Surrogate-model predictions

ML-r²SCAN+rVV10 run on Nb5B6(010) on a Na2Se(110) substrate (remark: this method failed a lab check: work of separation) finished: work of separation W_sep = 1.22 J/m2